Machine-learned estimates follow: all values approximate what the named method would give, and none is a calculation or measurement. Some random noise has been added.

Modelling the PdCoO$_2$ (delafossite)/Si(111) heterointerface hosting a single Ta interstitial (remark: an idealized interface) with surrogate DFT (r2SCAN), one finds that the minimum segregation energy (interface minus semiconductor interior, at the most favourable site) is about -2.31 eV.
For Cl at an interstitial site at the boundary between SiGe(110) and a film of Gd (remark: an idealized interface), we find the surrogate DFT (r2SCAN) dopant segregation energy (positive if the dopant prefers the semiconductor interior to every interface site) to be -8.44 eV.
Result for Zr$_5$Pb$_3$ on Si(001) with interstitial Ta at the interface (remark: an idealized interface), surrogate DFT (r2SCAN) level, interfacial dopant segregation energy: about -2.2 eV.
We report the surrogate DFT (r2SCAN) dopant segregation energy (best interface site relative to the semiconductor interior, negative if the interface is preferred) for the a-Al$_2$Si$_2$O$_7$/Ge(001) heterointerface hosting an extra Ru atom between lattice sites (remark: an idealized interface; a learned potential made the glass) as -0.9 eV.
For reference, the surrogate DFT (r2SCAN) segregation energy (negative when the best interface site is more stable than a site inside the semiconductor) for the a-Al$_{0.9}$Mg$_{0.1}$O$_{1.45}$/SiGe(001) heterointerface hosting the Sn_Si substitutional defect (remark: an idealized interface; a learned potential made the glass) is -0.2 eV.
[surrogate DFT (r2SCAN)] The interfacial dopant segregation energy for the TaIr$_3$/Si(110) interface with the Bi-on-Si substitution (remark: an idealized interface) is about -1.48 eV.
